{"compound": "hexagonal bismuth chloride (BiCl3)", "space_group": "P6_3/m", "method": "ML-r2SCAN+rVV10", "vibrational free energy (100 K) [meV/atom]": 18.0}
{"compound": "tetragonal Mn5Al3C4", "space_group": "P4/mbm", "method": "ML-r²SCAN", "vibrational free energy (100 K) [meV/atom]": 67.2}
{"compound": "monoclinic FeSb2Se4", "space_group": "C2/m", "method": "ML-r2SCAN+rVV10", "vibrational free energy (100 K) [meV/atom]": 15.1}
{"compound": "orthorhombic cesium tetrathiomolybdate (Cs2MoS4)", "space_group": "Pnma", "method": "ML-r2SCAN+rVV10", "vibrational free energy (100 K) [meV/atom]": 23.3}
{"compound": "SrHfSe3", "space_group": "P-1", "method": "ML-r2SCAN+rVV10", "vibrational free energy (100 K) [meV/atom]": 15.4}
{"compound": "monoclinic FeAs2Se4", "space_group": "C2/m", "method": "ML-r2SCAN+rVV10", "vibrational free energy (100 K) [meV/atom]": 19.1}
{"compound": "orthorhombic SnTaO3N", "space_group": "Amm2", "method": "ML-r²SCAN", "vibrational free energy (100 K) [meV/atom]": 69.2}
{"compound": "monoclinic Rb2K2Sb2O5", "space_group": "Cm", "method": "ML-r²SCAN", "vibrational free energy (100 K) [meV/atom]": 36.3}
{"compound": "Ba2SrMg3Al2As6", "space_group": "C2/m", "method": "ML-r2SCAN+rVV10", "vibrational free energy (100 K) [meV/atom]": 27.2}
{"compound": "monoclinic BaLu2Hf4S12", "space_group": "C2/m", "method": "ML-r2SCAN+rVV10", "vibrational free energy (100 K) [meV/atom]": 31.6}
{"compound": "triclinic KRbU2N6O22", "space_group": "P-1", "method": "ML-r²SCAN", "vibrational free energy (100 K) [meV/atom]": 92.0}
{"compound": "orthorhombic K2MgSi2O6", "space_group": "Fdd2", "method": "ML-r²SCAN", "vibrational free energy (100 K) [meV/atom]": 77.6}